Neural-network predictions for known or invented materials (not simulated directly)

Ba2Zn3Mg4Sn in P-4m2, tetragonal
functional: ML-r2SCAN
formation energy per atom including spin-orbit coupling: -0.23 eV per atom

Ca4MgNb3N8 in R-3m
functional: ML-r2SCAN
intensity reflection coefficient at 450 nm: 32.5 %